Estimated by a model fitted to DFT

estimated r2SCAN+rVV10 gives Rb2PtCl6(100)/ferroelectric orthorhombic ZrO2(100) an interface separation energy of 0.31 J/m².
estimated r2SCAN+rVV10 predicts that Mo2N(101)/Sr2Si(100) (remark: this method failed a lab check: work of separation) has an interface separation energy of 2.1 J/m².
estimated r2SCAN+rVV10 gives rhombohedral CuAlO2(01-12)/Bi12GeO20(110) an interface separation energy of 0.62 J/m².
estimated r2SCAN+rVV10 gives LaPd3(111)/Au(100) an interface separation energy of 2.68 J/m².